Surrogate-model predictions

Task: estimate the estimated HSE result for the Fe-Co pair (Fe_{Al}–Co_{i}) in alpha-alumina (space group R-3c) (remark: shallow levels aren't counted).
Answer: transition level above valence band (0/-1) 6.63 eV

Q: What does ML-estimated HSE give for the C-Si pair (C_{La}–Si_{La}) in hexagonal lanthanum oxide (space group P-3m1) (remark: shallow levels aren't counted)?
A: The transition level above valence band (+4/+3) is 0.5 eV.